Learned estimates of DFT results for materials that may not exist

| formula | symmetry | system | method | remark | result |
|---|---|---|---|---|---|
| Mg4SnPd5Pt10 | Ibam, orthorhombic | - | ML-r2SCAN meta-GGA | - | ωp 3.46 eV |
| amorphous Fe80B13Ga7 | - | - | ML-r2SCAN meta-GGA | a learned potential made the glass | formation energy per atom (E_form) 0.05 eV atom⁻¹ |
| MgMnCr4Se8 | F-43m, cubic | - | ML-HSE06 hybrid DFT | - | optical dielectric constant 8.3 |
| LaPr7Cu2C4S2 | P1, triclinic | - | ML-r2SCAN meta-GGA | - | ΔHf -0.73 eV atom⁻¹ |
| GaAlO3 | R32, rhombohedral | Mn dopant on a Ga site | ML-HSE06 hybrid DFT | further charges may be stable | charge-state transition level (0/+) referenced to the VBM 2.40 eV |
| TaIr3(110)/Rb2PtS2(011) interface | - | - | ML-r2SCAN+rVV10 with HSE06 band edges | this method failed a lab check | n-type Schottky barrier 0.54 eV |
| monolayer antimonene on NbN(100) | - | - | ML-r2SCAN+rVV10 | - | unrelaxed work of adhesion 1.39 J m-2 |
| Ca4Tl3ZrTe8 | R-3m, rhombohedral | - | ML-HSE06 hybrid DFT | - | predicted Eg 0.00 eV |
| PtFeAg | Amm2, orthorhombic | - | ML-r2SCAN meta-GGA | - | compression modulus 160 GPa |
| amorphous TeTiOx (Te:Ti = 81:19) | - | - | ML-r2SCAN+rVV10 | a learned potential made the glass | density 5.29 g/cm³ |
| Na2CdTeO4 | P2/m, monoclinic | temperature: 300 | ML-r2SCAN meta-GGA | - | lattice contribution to the thermal conductivity at room temperature (directional average, single isotope per element, r2SCAN + BTE) 3.20 W/mK |
| Ba2SrUO6 | I4/mmm, tetragonal | - | ML-r2SCAN+U, with HSE06's ε∞ | - | static relative permittivity 18.8 |
| Mg8GaSi7Sb16 | I-4, tetragonal | (121) face | ML-r2SCAN meta-GGA | - | surface energy γ 0.56 J m-2 |
| GaP(001) covered by Rh2Si | - | - | ML-r2SCAN meta-GGA | - | interfacial energy 0.92 J m-2 |
| amorphous Bi56Sn41Ge3 oxide | - | - | ML-r2SCAN with HSE06's shift | a learned potential made the glass; this method failed a lab check | predicted Tauc band gap 3.20 eV |
| SbO2F | Cc, monoclinic | - | ML-r2SCAN+rVV10 | - | compression modulus 83 GPa |
| Cu2GeO3 | Cc, monoclinic | - | ML-r2SCAN meta-GGA | - | predicted Eg 0.24 eV |
| La2GdH3BrCl2F3 | C2/c | - | ML-HSE06 with spin-orbit coupling where it matters, averaged at 300 K, over all directions | - | average effective mass of holes with the HSE06 hybrid functional 2.92 m_e |
| Ba2OTe | Pmmn, orthorhombic | - | ML-HSE06 hybrid DFT | - | predicted Eg 2.53 eV |
| Ba2Ra2Zr3O8Se2 | I4/mmm, tetragonal | - | ML-r2SCAN meta-GGA | - | compression modulus 99 GPa |
| Na3ScTi2S6 | P-1, triclinic | - | ML-r2SCAN meta-GGA | - | electron band mass 1.50 m_e |
| R-3m Ti5Al2C3(0001) on Pnma Sr2Sn(101) | - | - | ML-r2SCAN+rVV10 with HSE06 band edges | this method failed a lab check | n-type Schottky barrier 0.08 eV |
| Cs2SiPdSe2O10 | P1 | - | ML-r2SCAN meta-GGA | - | ΔHf -1.43 eV atom⁻¹ |
| monolayer PbI2 on AuAl2(111) | - | - | ML-r2SCAN+rVV10 with HSE06 band edges | this method failed a lab check | n-type Schottky barrier -0.15 eV |